amorphous Sb12Se88 by an ML model of a learned potential -> density 4.46 g cm⁻³
amorphous Al63Rh37 oxide by an ML model of a learned potential -> density 3.60 g cm⁻³
Sb₄Se₂₁Si₃₈Te₃₇ glass by an ML model of a learned potential -> density 3.88 g cm⁻³
amorphous Ga16Si32Te44As8 by an ML model of a learned potential -> density 4.44 g cm⁻³